Estimates for ideal, clean interfaces

crystal & functional & work of separation [J/m²] \\
\hline
Ba2ZnAs2(010) [Ibam] grown on Ba3As14(010) [P21/c] & estimated r2SCAN+rVV10 & 0.41 \\